Machine-learning estimates, not calculations

At the surrogate r²SCAN+rVV10 level, the BeO(0001)A/Te₂O₅(100) interface shows a work of separation of 2.2 J/m².